Machine-learned estimates follow: all values approximate what the named method would give, and none is a calculation or measurement. Some random noise has been added.

ML-predicted HSE06 | a substitutional Co atom in the first coordination shell of an extra S atom between lattice sites in Si | neutral binding energy (referenced to the two isolated neutral defects, positive if pairing is favoured) | 1.76 eV
The ML-predicted r2SCAN+rVV10 data give the relaxed separation work (lower of the values for leaving the impurity on the film or on the substrate) for the Ga(010)/TiSi(001) (FeB structure) stack with F at 1/3 monolayer coverage between the layers (remark: this method has passed no lab check, and failed one on pairs that react) as about 1.52 J/m².
With the ML-predicted r2SCAN functional, the separation energy per unit area (after relaxation, impurity kept on the side that minimizes the energy) for Au(111) in contact with scheelite-type BaWO4(001) across an interface containing F at 11.6 atoms per nm² (remark: not checked against measurements) works out to 0.42 J/m².
Density functional theory with ML-predicted HSE06 puts the neutral-pair binding energy (positive when the pair is more stable than its separate neutral parts) for monoclinic ZrO2 with the Ga_Zr substitutional defect sitting right next to the Y-on-Zr substitution at 0.26 eV.
With exchange and correlation described by ML-predicted HSE06, the sequential binding energy (energy with which the preformed neutral cluster holds one further neutral interstitial) for an interstitial Fe atom added to a cluster of three Sn substituted next to a vacancy in silicon is 2.13 eV.
When the YPd3 (relaxed from COD 1522384)/Si(001) heterointerface hosting the Hf_i defect (remark: an idealized interface) is treated with ML-predicted r2SCAN, the dopant segregation energy (best interface site relative to the semiconductor interior, negative if the interface is preferred) is -2.6 eV.
Density functional theory with ML-predicted r2SCAN puts the best-site segregation energy (interface minus semiconductor interior) for Ag at an interstitial site at the plane of contact between amorphous Al2Mg2O5 and Si(001) (remark: an idealized interface; a learned potential made the glass) at -1.4 eV.
For CuZn(110) bonded to Ni2B(101) (CuAl2 structure) with S at 1/2 monolayer coverage in between (remark: not checked against measurements), the ML-predicted r2SCAN relaxed separation work is about 0.6 J/m2.
